Estimates from a network trained on simulations for possibly hypothetical materials

With ML-r²SCAN, we obtain for Pd3Ga4As4 (Amm2) a resistivity times mean free path of 28.2 ×10⁻¹⁶ Ω m².

Calculations on La12Re5C15 (P-62m) with ML-r²SCAN yield a resistivity times mean free path of 77 ×10⁻¹⁶ Ω m².